# Surrogate-model predictions for real and hypothetical materials

With an ML model of a dielectric-dependent hybrid+SOC, we obtain for the junction between Ca0.5Pb0.5SnO3 and BiGaO3, strained to KTaO3 (001) (remark: this method failed a lab check) a band offset VBM(Ca0.5Pb0.5SnO3) − VBM(BiGaO3) of -0.21 eV.
Calculations on Sn2Si (tin silicide) [P4_32_12] with ML-r2SCANh yield a predicted bandgap energy of 1.15 eV.
With an ML model of a dielectric-dependent hybrid+SOC, we obtain for CaSnO3/K0.5Ag0.5NbO3 on BaTiO3(001) (remark: this method failed a lab check) a band offset CBM(K0.5Ag0.5NbO3) − CBM(CaSnO3) of -1.04 eV.
With ML-r2SCAN+rVV10 with HSE06 band edges, we obtain for Se vacancy in BaMg2Hg2Se5 [Cc] (remark: further charges may be stable) a transition level ε(-/0) measured from the VBM of 1.70 eV.
With ML-r2SCAN+rVV10, we obtain for iridium(001) bonded to cobalt disilicide (111) (remark: this method failed a lab check) an interface separation energy of 5.00 J/m2.
Calculations on GeB2O5 [Cmc2_1] with ML-HSE06 yield a predicted bandgap energy of 6.40 eV.
With ML-r2SCAN and r2SCAN+rVV10, we obtain for NaTh2B3N6 [P-1] a static dielectric constant of 18.2.
With ML-r2SCAN, we obtain for Pr3SbPo3 [R3c] (remark: 4f levels left out) a predicted bandgap energy of 0.67 eV.
Calculations on Ni8Cu3Ga4Si4 (nickel copper gallium silicide) [Amm2] with ML-r2SCAN yield a shear modulus of 75 GPa.
Calculations on Co-talc (Co3Si4O10(OH)2) [P-1] with ML-r2SCAN+U+rVV10 yield an enthalpy of formation of -2.29 eV atom⁻¹.
Calculations on a (001)-oriented Si surface [I4_1/amd] with ML-r2SCAN+rVV10 yield a WF of 4.71 eV.
With ML-r2SCAN+rVV10 with HSE06 band edges, we obtain for orthorhombic silicon diselenide (110) with a cubic titanium nitride (100) overlayer (remark: this method failed a lab check) a Schottky barrier Φ_n of 0.04 eV.